Machine-learning estimates for possibly hypothetical materials (not calculations).

ML-DFT-r2SCAN run on monoclinic Sr8Al3In3Pt7 (Cm) finished: ρ·λ = 29.8 ×10⁻¹⁶ Ω m²
ML-DFT-r2SCAN run on Ca16In3SiAg32Sn21Ge7 (P-4m2) finished: ρ·λ = 22.9 ×10⁻¹⁶ Ω m²
ML-r²SCAN+U+rVV10 run on orthorhombic MoOF2 (Immm) finished: ρ·λ = 24.2 ×10⁻¹⁶ Ω m²
ML-DFT-r2SCAN run on CaCu4As2 (R-3m) finished: ρ·λ = 30.1 ×10⁻¹⁶ Ω m²
ML-DFT-r2SCAN run on orthorhombic V2CoRh3 (Cmmm) finished: ρ·λ = 11.1 ×10⁻¹⁶ Ω m²
ML-DFT-r2SCAN run on orthorhombic YZnGaMg (Pmmm) finished: ρ·λ = 14.2 ×10⁻¹⁶ Ω m²
ML-DFT-r2SCAN run on orthorhombic PtZnAs (Pnma) finished: ρ·λ = 16.5 ×10⁻¹⁶ Ω m²
ML-DFT-r2SCAN run on trigonal Hf6Mg4Sn2Sb18Pt (P-31m) finished: ρ·λ = 33.4 ×10⁻¹⁶ Ω m²
ML-DFT-r2SCAN run on orthorhombic MnNi2Ge18Ru9 (Pcc2) finished: ρ·λ = 69 ×10⁻¹⁶ Ω m²
ML-r²SCAN+rVV10 run on monoclinic Sr3Zn2Sb2As2 (C2/m) finished: ρ·λ = 167 ×10⁻¹⁶ Ω m²
ML-DFT-r2SCAN run on orthorhombic LiCeSn2 (Cmcm) finished: ρ·λ = 40.9 ×10⁻¹⁶ Ω m²
ML-DFT-r2SCAN run on Ca2LaTa6Ti4Ru2 (Immm) finished: ρ·λ = 18.1 ×10⁻¹⁶ Ω m²